* bcc Nb(100) contact to wurtz-stannite Cu2HgSiSe4(110): ML-r²SCAN+rVV10 with HSE06 band edges (remark: this method failed a lab check) electron barrier height 0.3 eV
* monoclinic Hf2Te(001) contact to ferroelectric orthorhombic HfO2(110): ML-r²SCAN+rVV10 with HSE06 band edges (remark: this method failed a lab check) electron barrier height 1.4 eV